Estimates, from a fitted model

Columns: ML-estimated formation enthalpy [eV/atom]; ML-estimated volume per atom [Å³]
Th2Bi3Cl17 -1.6 29.6
YPo2 -1.0 32.0
NpGa2 -0.46 20.6
ThTe0.0297C0.9603 -0.65 19.80
Th2Cd17 -0.14 22.4
Y2(ThN2)3 -1.9 16.26
ThBa3 0.08 51.3
protactinium pentafluoride (#15) -3.9 15.06